Surrogate-model predictions

surrogate HSE06 run on hexagonal lanthana, O interstitial neighboring a Mn interstitial finished: binding energy (positive if they attract) (Mn_i(+3) + O_i(0) → Mn_i–O_i(+3)) = 0.4 eV
surrogate HSE06 run on 2H-MoS2 (space group P63/mmc), Ca on Mo's site next to W on Mo's site (remark: shallow levels aren't counted) finished: transition level above valence band (0/-1) = 0.23 eV
estimated HSE06 run on zirconium silicate (ZrSiO4) (space group I4_1/amd), Ti substituting for Si neighboring Al substituting for Zr (remark: shallow levels aren't counted) finished: transition level above valence band (0/-1) = 0.85 eV
ML-HSE06 run on HZO (HfZrO4) (space group Pc), Si substituting for O neighboring Ba substituting for Zr, an ordered alloy finished: binding energy (positive if they attract) (Ba_Zr(-2) + Si_O(-2) → Ba_Zr–Si_O(-4)) = -0.55 eV
surrogate r2SCAN run on Au (space group Fm-3m), Zr migration by the vacancy mechanism, fcc, on Au's site, paired with a vacancy of Au finished: migration barrier = 1.21 eV
ML-predicted r2SCAN run on silicon carbide (SiC) (space group P6_3mc), S_i diffusion, 4H, q=+1 finished: migration barrier = 1.92 eV
estimated HSE06 run on zinc-blende gallium arsenide, Na substituting for Ga neighboring N substituting for As (remark: shallow levels aren't counted) finished: transition level above valence band (-1/-2) = 0.33 eV
estimated HSE06 run on beta-Ga2O3 (space group C2/m), Mg on Ga's site next to interstitial Mn (remark: shallow levels aren't counted) finished: transition level above valence band (0/-1) = 4.03 eV
surrogate HSE06 run on wurtzite BeO (space group P63mc), F on O's site next to Ta on Be's site (remark: shallow levels aren't counted) finished: transition level below conduction band (0/-1) = 2.43 eV
estimated HSE06 run on m-zirconium dioxide, Lu substituting for Zr neighboring C substituting for O finished: binding energy (positive if they attract) (Fermi level at mid-gap) = 1.12 eV
ML-HSE06 run on hexagonal boron nitride, Cu substituting for B neighboring As substituting for N finished: binding energy (positive if they attract) (As_N(+1) + Cu_B(0) → As_N–Cu_B(+1)) = 3.86 eV
surrogate HSE06 run on wurtzite aluminum nitride, O substituting for N neighboring O substituting for N (remark: shallow levels aren't counted) finished: transition level below conduction band (0/-2) = 0.03 eV
surrogate HSE06 run on HfO2 (space group Pca21), Sr on Hf's site next to W on Hf's site finished: binding energy (positive if they attract) (Sr_Hf(-2) + W_Hf(-3) → Sr_Hf–W_Hf(-5)) = -0.62 eV
ML-HSE06 run on periclase (magnesium oxide), H interstitial neighboring a Be interstitial (remark: shallow levels aren't counted) finished: transition level below conduction band (+1/-1) = 0.24 eV
ML-predicted HSE06 run on bixbyite indium(III) oxide (space group Ia-3), Cl interstitial neighboring N substituting for O finished: binding energy (positive if they attract) (Fermi level at the conduction band's bottom) = 0.95 eV
ML-predicted HSE06 run on alpha-quartz SiO2 (space group P3221), Sn on Si's site next to a vacancy of O (remark: shallow levels aren't counted) finished: transition level below conduction band (+2/0) = 5.65 eV
estimated r2SCAN run on tungsten (W) (space group Im-3m), O–vacancy pair moving on the W sublattice, bcc finished: migration barrier = 1.65 eV
surrogate HSE06 run on diamond cubic silicon, Cu interstitial neighboring a substitutional Pd atom finished: binding energy (positive if they attract) (Pd_Si(0) + Cu_i(+1) → Pd_Si–Cu_i(+1)) = 0.5 eV
ML-predicted HSE06 run on cubic diamond (carbon), Cu interstitial neighboring a substitutional Be atom finished: binding energy (positive if they attract) (Be_C(-1) + Cu_i(+1) → Be_C–Cu_i(0)) = 3.17 eV
estimated HSE06 run on wurtzite zinc oxide (space group P6_3mc), Sr substituting for Zn neighboring Sr substituting for Zn finished: binding energy (positive if they attract) (Sr_Zn(0) + Sr_Zn(0) → Sr_Zn–Sr_Zn(0)) = -0.1 eV
ML-estimated r2SCAN run on tin dioxide (SnO2) (space group P4_2/mnm), W–vacancy pair moving on the Sn sublattice, rutile, q=-3 finished: migration barrier = 3.62 eV
estimated HSE06 run on θ-aluminum oxide, Mn interstitial neighboring Si substituting for Al finished: binding energy (positive if they attract) (Si_Al(+1) + Mn_i(+3) → Si_Al–Mn_i(+4)) = -1.38 eV
surrogate r2SCAN run on tantalum nitride (TaN) (space group P-6m2), Sc–vacancy pair moving on the N sublattice, WC-type finished: migration barrier = 4.63 eV
surrogate HSE06 run on wurtzite gallium nitride (space group P6_3mc), Ti substituting for Ga neighboring Ti substituting for Ga finished: binding energy (positive if they attract) (Ti_Ga(0) + Ti_Ga(0) → Ti_Ga–Ti_Ga(0)) = 0.34 eV
ML-estimated r2SCAN run on titanium dioxide (TiO2) (space group I4_1/amd), Re–vacancy pair moving on the Ti sublattice, anatase, q=-1 finished: migration barrier = 2.77 eV
estimated HSE06 run on zinc-blende gallium antimonide (space group F-43m), F interstitial neighboring a missing Sb atom (remark: shallow levels aren't counted) finished: transition level above valence band (0/-2) = 0.67 eV
estimated HSE06 run on CuAu-I ordered InGaAs2 (space group P-4m2), Hf on In's site next to Mn on In's site, an ordered alloy finished: binding energy (positive if they attract) (Hf_In(+1) + Mn_In(-1) → Hf_In–Mn_In(0)) = 0.32 eV
surrogate HSE06 run on cubic yttria, Nb substituting for Y neighboring Hf substituting for Y finished: binding energy (positive if they attract) (Hf_Y(-1) + Nb_Y(0) → Hf_Y–Nb_Y(-1)) = 0.32 eV
estimated HSE06 run on hafnium silicate (HfSiO4) (space group I4_1/amd), H interstitial neighboring Al substituting for Hf finished: binding energy (positive if they attract) (Al_Hf(-1) + H_i(-1) → Al_Hf–H_i(-2)) = -0.51 eV
surrogate HSE06 run on alpha-germanium, substitutional Zn atom neighboring a substitutional N atom finished: binding energy (positive if they attract) (N_Ge(+1) + Zn_Ge(-2) → N_Ge–Zn_Ge(-1)) = 1.41 eV
ML-r2SCAN run on scandia (Sc2O3) (space group Ia-3), Re_i diffusion, bixbyite, q=+3 finished: migration barrier = 2.36 eV
ML-estimated r2SCAN run on yttrium fluoride (YF3) (space group Pnma), As–vacancy pair moving on the F sublattice, orthorhombic, q=-1 finished: migration barrier = 1.38 eV